# Values estimated by a neural network for real and hypothetical materials (not simulated directly)

- CeMnB [P4/nmm]: ML-r²SCAN+rVV10 optical reflectivity R at 550 nm 51.6 %
- Ti3AlZn3N7 [R3m]: ML-DFT (r2SCAN) calculated density 5.18 g/cm3
- Au1 Pt8 Y3 [R3m, #160]: ML-DFT (r2SCAN) reflectance at the dip minimum 51.0 %
- Ti3V5Bi2Se20 [I4/mmm]: ML-r²SCAN+rVV10 C11 77 GPa